Surrogate-model predictions

Calculations on the Sn/In0.25Al0.0625Ga0.6875As heterojunction, pseudomorphic on Si(001) with ML-HSE06 + SOC (remark: this method failed a lab check) yield a barrier height for holes going from the first layer to the second layer of 0.63 eV.
With ML-r2SCAN, we obtain for Fe5NiGa6 (space group P2/c, No. 13) an E_f of -0.12 eV/atom.
Calculations on a Cl dopant on an O site (ClO) in B2O3 (space group Pbcn, No. 60) (in the growth that favours it most) with ML-r2SCAN with HSE06 band edges (remark: further charges may be stable) yield a defect formation energy at mid-gap of 3.87 eV.
Calculations on Y and Ag on each other's sites in Y3Ag2Al7 (space group R-3m) (charge: 0) with ML-r2SCAN yield a close anti-site pair energy of 2.63 eV.
Calculations on the In–La antisite pair in La3In3Po2Te4O3 (space group P2, No. 3) (charge: 0) with ML-r2SCAN yield a close anti-site pair energy of 2.50 eV.
Calculations on the NaSbO3/BaTiO3 heterojunction, pseudomorphic on PrScO3(001) with an ML model of a dielectric-dependent hybrid + SOC (remark: this method failed a lab check) yield a barrier height for holes going from the first layer to the second layer of -0.77 eV.
With ML-r2SCAN, we obtain for the a-HfO2–Cu3W interface (remark: a learned potential made the glass) an unrelaxed work of adhesion of 1.42 J/m2.
With ML-HSE06, we obtain for InTaTiO6 (space group P42nm, No. 102) a predicted band gap Eg of 3.82 eV.
Calculations on amorphous As48Ge8Te44 with an ML model of a learned potential yield a density (d) of 5.17 g/cm^3.
With ML-r2SCAN with HSE06 band edges, we obtain for SrVO3 on c-BN(001) (remark: this method failed a lab check) a φBn of 4.17 eV.
With ML-r2SCAN, we obtain for Ba6TiO8 (space group Fm-3m, No. 225) (remark: without LO-TO splitting) an ω_max(Γ) of 542 cm⁻¹.
With ML-r2SCAN, we obtain for the a-ZrO2–largely disordered Os3V interface (remark: a learned potential made the glass) an unrelaxed work of adhesion of 2.81 J/m2.